Approximate values: calculated results with some random noise added.

The short answer is that the approximate r²SCAN (Ansatz, on VASP's structure) ΔSBH for electrons for P for Si in plane 1 (site 4, with 1 Ni and 4 Si as neighbours) at a contact of amorphous Ni0.50Si0.50 on Si, sample 3 is about -0.4 eV.
The approximate HSE06 + spin-orbit coupling data give the ΔSBH for electrons for Ga substituting for Ge in plane 5 (site 3, 1 Ge and 3 Si neighbors) at the a-Ti0.50(Si,Ge)0.50/Si0.5Ge0.5 interface, sample 13 as 0.63 eV.
We report the approximate r²SCAN (VASP, relaxed) ΔSBH for electrons for the Al dopant occupying Si site 4 in the film of an a-Ti0.62(Si,Ge)0.38-on-Si0.5Ge0.5 contact (coordination 6 Ti + 2 Ge + 2 Si, sample 4) as about -0.01 eV.
Checked the approximate HSE06 + spin-orbit coupling ΔSBH for electrons for Ga for Ge in the film (site 17, with 5 Ti, 1 Ge and 3 Si as neighbours) at a contact of amorphous Ti0.50(Si,Ge)0.50 on Si0.5Ge0.5, wide sample 3 and got about -0.03 eV.
Evaluating the ΔSBH for electrons for sulfur incorporated in the film on the silicon site surrounded by 9 titanium and 1 silicon atoms (site 8) in sample 14 of silicon contacted with amorphous Ti0.50Si0.50 with approximate r²SCAN (VASP, relaxed) gives 0.05 eV.
As for substitutional P on Si site 1 (2 Ge and 2 Si neighbors) in layer 2 of the a-Ti0.50(Si,Ge)0.50/Si0.5Ge0.5 interface (sample 15), the ΔSBH for electrons with approximate HSE06 (VASP, unrelaxed) comes out at about -0.67 eV.
For aluminum incorporated in the film on the silicon site surrounded by 6 titanium and 2 silicon atoms (site 5) in sample 1 of silicon contacted with amorphous Ti0.62Si0.38, the ΔSBH for electrons expected from approximate HSE06 + spin-orbit coupling is 0.07 eV.
Q: What is the approximate r²SCAN (VASP, relaxed) ΔSBH for electrons for S for Ge in plane 2 (site 3, with 1 Ti and 4 Ge as neighbours) at a contact of amorphous Ti0.50Ge0.50 on Ge, sample 1? A: about -0.3 eV.
The approximate r²SCAN (VASP, relaxed) ΔSBH for electrons for substitutional As on Si site 2 (2 Ge and 2 Si neighbors) in layer 1 of the a-Ti0.50(Si,Ge)0.50/Si0.5Ge0.5 interface (sample 11) is about -0.49 eV.
The approximate r²SCAN (VASP, relaxed) value of the ΔSBH for electrons for Sn for Ge in the film (site 1, with 4 Ni and 2 Si as neighbours) at a contact of amorphous Ni0.50(Si,Ge)0.50 on Si0.5Ge0.5, sample 2 is -0.1 eV.
Approximate r²SCAN (Ansatz, unrelaxed, k points: 2) ΔSBH for electrons for a-Ti0.50(Si,Ge)0.50/Si0.5Ge0.5 contact sample #4 with Si-site P (plane 1, site #1, neighbors 2 × Ti, 1 × Ge, 3 × Si): -0.2 eV.
